Formula, Symmetry, Case, Theory, Remark, Result
Sc2O2S(0001) [P63/mmc] with an In(101) [I4/mmm] overlayer, -, -, ML-r2SCAN+rVV10 with HSE06 band edges, this method failed a lab check, electron injection barrier 0.76 eV
NbN(100)–monolayer antimonene interface, -, -, ML-r2SCAN+rVV10 with HSE06 band edges, this method failed a lab check, electron injection barrier 0.53 eV
tetragonal In5As4P, I-4, -, ML-r2SCAN, -, mh* 0.45 m_0
orthorhombic Fe12SiB5, Immm, -, ML-r2SCAN, -, plasma frequency ωp 2.97 eV
tetragonal AlCdAgS3, I-42d, -, ML-DD-RSH-CAM with spin-orbit coupling, -, predicted band gap Eg 3.30 eV
interface between Ag(001) and 4H-structured SiC(10−10), -, -, ML-r2SCAN+rVV10, this method failed a lab check, work of separation W_sep 2.10 J/m2
rhombohedral La2CaZnO2F6, R3m, -, "ML-r2SCAN, quasi-harmonic to first order", -, r2SCAN-calculated average linear thermal expansivity at T = 300 K 16.0 ppm/K
glassy Ge20.6Sr8P6.3O65, -, -, ML-r2SCAN+rVV10, a learned potential made the glass, density (d) 3.95 g/cm3
orthorhombic In2SeS5, Cmcm, (110) slab, ML-r2SCAN+rVV10, -, valence band maximum below the vacuum level 6.01 eV
SnCo(PO4)2, C2/m, -, ML-r2SCAN+U, -, electron band mass 0.59 m_0
hexagonal Nb2InBaN5, P63/mmc, -, ML-r2SCAN, -, predicted band gap Eg 0.42 eV
trigonal PtCaTeO6, P-31c, (11-20) slab, ML-r2SCAN, -, E_surf 1.47 J/m2
NaI(110) [Fm-3m] on a Si(100) [Fd-3m] substrate, -, -, ML-r2SCAN+rVV10 with HSE06 band edges, -, valence band discontinuity ΔEv (positive if higher in NaI) -2.27 eV
tetragonal LaTaO4, I41/amd, "(112) slab, from the bulk band edges", ML-r2SCAN, -, valence band maximum below the vacuum level 7.23 eV
cubic Pd7ZnAl6Mg4, Fm-3m, -, ML-PBEsol, -, bulk modulus B 116 GPa
glassy Ta21.9Ba7.4Hf2.9O67.8, -, -, ML-r2SCAN, a learned potential made the glass, DC dielectric constant 16.8